Estimates, from a fitted model

Columns: ML-estimated lattice thermal conductivity [W m⁻¹ K⁻¹]; ML-estimated thermal conductivity [W/(m K)]; ML-estimated bulk modulus K [GPa]
Rb2AgP: 0.89 0.97 20.6
La8Y2Ti3Al3Fe6: 2.51 1.52 57
SmIn6Ag7: 0.93 24.0 75
Sr0.799Eu0.141Fe4Sb12.08: 1.59 1.75 87
Mn3Ga4S4: 4.30 3.91 54
Sr3GeS (Pnma): 1.05 0.80 39.4
RuGe0.23Sb2Te0.77: 1.47 2.10 86
TaPtSe5: 4.55 2.46 39.4
Bi2GaTe: 1.46 1.51 36.4
tetragonal CuInTi2 (I-42d): 6.7 19.8 112
TiSeAs: 6.5 3.09 98
Ba0.8924Sr0.0276Fe4Sb12.04: 1.94 1.96 90
Sn2SeO: 1.75 1.68 33.6
Hg4P2I3: 0.52 0.59 25.3
CoAgSe2: 2.89 4.44 73
trigonal Eu(HgBi)2 (P-3m1): 1.00 1.71 37.4
Ce2RhPb6.16In1.84: 1.27 9.9 58
ZrRhBi: 9.5 9.2 129
LuCd2Sb2: 1.62 1.93 50.0
EuCd2Bi2: 1.30 1.64 36.7
KYbBi: 1.30 1.34 24.1
BaAl2S4: 1.98 1.95 37.6
BaSb2Te: 0.85 1.44 31.7
cubic ZrNi0.89Ir0.11Sb (F-43m): 3.26 6.3 130
Yb0.9306Eu0.0094Fe4Sb12.07: 1.24 1.52 90
Sb2OsW: 5.3 9.9 143
P6PdBr10: 0.94 1.18 11.0
Tl5TeSb4: 0.78 6.6 35.8
TeAl3: 4.16 28.7 50
tetragonal Cu2BeSnTe4 (I-42m): 4.48 3.47 54
La3LuSnBi9P: 0.80 6.8 55
Ga0.7Al0.3S: 13.8 7.0 31.3